{"compound": "PbHfO3/SrGeO3 on LSAT(001)", "method": "an ML model of a dielectric-dependent hybrid with spin–orbit coupling", "remark": "this method failed a lab check", "electron barrier from the first layer into the second [eV]": -1.64}
{"compound": "LaInO3/SrTiO3 heterojunction (substrate: AgTaO3(001))", "method": "an ML model of a dielectric-dependent hybrid with spin–orbit coupling", "remark": "this method failed a lab check", "electron barrier from the first layer into the second [eV]": -1.53}
{"compound": "Ba0.5Pb0.5Zr0.5Ge0.5O3/LaIn0.5Sc0.5O3 heterojunction (substrate: PrScO3(001))", "method": "an ML model of a dielectric-dependent hybrid with spin–orbit coupling", "remark": "this method failed a lab check", "electron barrier from the first layer into the second [eV]": 1.72}
{"compound": "AgNbO3/Sr0.5Ba0.5TiO3 heterojunction (substrate: Ba0.5Sr0.5TiO3(001))", "method": "an ML model of a dielectric-dependent hybrid with spin–orbit coupling", "remark": "this method failed a lab check", "electron barrier from the first layer into the second [eV]": 0.52}
{"compound": "BaTiO3/Ag0.5K0.5SbO3 heterojunction (substrate: NaSbO3(001))", "method": "an ML model of a dielectric-dependent hybrid with spin–orbit coupling", "remark": "this method failed a lab check", "electron barrier from the first layer into the second [eV]": -1.87}
{"compound": "LaScO3/KTaO3 heterojunction (substrate: La0.5Y0.5Ga0.75In0.25O3(001))", "method": "an ML model of a dielectric-dependent hybrid with spin–orbit coupling", "remark": "this method failed a lab check", "electron barrier from the first layer into the second [eV]": -2.60}
{"compound": "La0.5Bi0.5Al0.5Sc0.5O3/SrSn0.5Zr0.5O3 heterojunction (substrate: SrHfO3(001))", "method": "an ML model of a dielectric-dependent hybrid with spin–orbit coupling", "remark": "this method failed a lab check", "electron barrier from the first layer into the second [eV]": 1.82}
{"compound": "Ba0.5Pb0.5Hf0.5Sn0.5O3/SrZr0.75Hf0.25O3 on BaSn0.5Ge0.5O3(001)", "method": "an ML model of a dielectric-dependent hybrid with spin–orbit coupling", "remark": "this method failed a lab check", "electron barrier from the first layer into the second [eV]": 0.87}
{"compound": "SrTi0.75Hf0.25O3/PbTi0.5Sn0.5O3 heterojunction (substrate: SrZrO3(001))", "method": "an ML model of a dielectric-dependent hybrid with spin–orbit coupling", "remark": "this method failed a lab check", "electron barrier from the first layer into the second [eV]": 0.20}
{"compound": "Y0.5Bi0.5ScO3/LaScO3 on SrTiO3(001)", "method": "an ML model of a dielectric-dependent hybrid with spin–orbit coupling", "remark": "this method failed a lab check", "electron barrier from the first layer into the second [eV]": 1.05}
{"compound": "Ag0.5K0.5NbO3/Pb0.5Ca0.5SnO3 heterojunction (substrate: KNbO3(001))", "method": "an ML model of a dielectric-dependent hybrid with spin–orbit coupling", "remark": "this method failed a lab check", "electron barrier from the first layer into the second [eV]": 1.10}
{"compound": "β-Ga1.25Al0.75O3/β-AlGaO3 heterojunction (substrate: β-Ga2O3(010))", "method": "an ML model of a dielectric-dependent hybrid with spin–orbit coupling", "remark": "this method failed a lab check", "electron barrier from the first layer into the second [eV]": 0.31}
{"compound": "LaScO3/NaTaO3 heterojunction (substrate: KSbO3(001))", "method": "an ML model of a dielectric-dependent hybrid with spin–orbit coupling", "remark": "this method failed a lab check", "electron barrier from the first layer into the second [eV]": -2.15}
{"compound": "PbTiO3/LaY0.5Al0.5O3 heterojunction (substrate: SrHf0.5Sn0.5O3(001))", "method": "an ML model of a dielectric-dependent hybrid with spin–orbit coupling", "remark": "this method failed a lab check", "electron barrier from the first layer into the second [eV]": 3.23}
{"compound": "CaGe0.5Zr0.5O3/SrTiO3 heterojunction (substrate: KTa0.5Nb0.5O3(001))", "method": "an ML model of a dielectric-dependent hybrid with spin–orbit coupling", "remark": "this method failed a lab check", "electron barrier from the first layer into the second [eV]": -2.24}
{"compound": "BiInO3/PbSnO3 heterojunction (substrate: SrTiO3(001))", "method": "an ML model of a dielectric-dependent hybrid with spin–orbit coupling", "remark": "this method failed a lab check", "electron barrier from the first layer into the second [eV]": -0.66}